# Learned estimates of DFT results for real and hypothetical materials (not first-principles results)

Calculations on a Mn-for-In substitution in Mg2InPN4 in Pmn2_1 with ML-HSE06 hybrid DFT (remark: further charges may be stable) yield a (0/-1) charge transition level above the VBM of 1.79 eV. Calculations on a P-for-Se substitution in Zr2SeS3 in C2/m with ML-r²SCAN+rVV10 with HSE06 band edges (remark: further charges may be stable) yield a (0/-1) charge transition level above the VBM of 0.43 eV. With ML-HSE06 hybrid DFT, we obtain for a Mg-for-vanadium substitution in BaBi2V2O9 in Cmc2_1 (remark: further charges may be stable) a (0/-1) charge transition level above the VBM of 1.29 eV. Calculations on C on O's site in Li3NbO3 in P63/mmc with ML-HSE06 hybrid DFT (remark: further charges may be stable) yield a (0/-1) charge transition level above the VBM of 0.80 eV. Calculations on a Ga-for-Sn substitution in TiSnN2 in I-42d with ML-r²SCAN with HSE06 band edges (remark: further charges may be stable) yield a (0/-1) charge transition level above the VBM of 0.52 eV. Calculations on H vacancy in CH10GaFN2O6Cs2 in Cmcm with ML-HSE06 hybrid DFT (remark: further charges may be stable) yield a (0/-1) charge transition level above the VBM of 2.64 eV. Calculations on C on As's site in As2S3 in P21/c with ML-r²SCAN+rVV10 with HSE06 band edges (remark: further charges may be stable) yield a (0/-1) charge transition level above the VBM of 1.04 eV. Calculations on a Cu-for-Hg substitution in Hg3ZnS4 in Pmn2_1 with ML-HSE06 hybrid DFT (remark: further charges may be stable) yield a (0/-1) charge transition level above the VBM of 0.48 eV. With ML-r²SCAN+rVV10 with HSE06 band edges, we obtain for Mg on In's site in InAl2As3 in Cc (remark: further charges may be stable) a (0/-1) charge transition level above the VBM of 0.04 eV. Calculations on a Pt self-interstitial in MgPtO3 in Cmcm with ML-r²SCAN with HSE06 band edges (remark: further charges may be stable) yield a (0/-1) charge transition level above the VBM of 2.56 eV. Calculations on a S vacancy in SrZnS2 in P6_3mc with ML-r²SCAN+rVV10 with HSE06 band edges (remark: further charges may be stable) yield a (0/-1) charge transition level above the VBM of 2.81 eV. With ML-r²SCAN+rVV10 with HSE06 band edges, we obtain for a H vacancy in CsSbH2Br8 in P-1 (remark: further charges may be stable) a (0/-1) charge transition level above the VBM of 1.55 eV. Calculations on an O self-interstitial in Cu3MgPtO6 in R-3c with ML-r²SCAN with HSE06 band edges (remark: further charges may be stable) yield a (0/-1) charge transition level above the VBM of 1.84 eV. Calculations on Pt on Bi's site in Ag3BiSb2S6 in P-1 with ML-r²SCAN with HSE06 band edges (remark: further charges may be stable) yield a (0/-1) charge transition level above the VBM of 0.46 eV. Calculations on a Zr-for-Y substitution in YAl3(BO3)4 in R32 with ML-r²SCAN with HSE06 band edges (remark: further charges may be stable) yield a (0/-1) charge transition level above the VBM of 6.49 eV. Calculations on a N-for-O substitution in HfGe3O8 in Immm with ML-r²SCAN with HSE06 band edges (remark: further charges may be stable) yield a (0/-1) charge transition level above the VBM of 2.14 eV.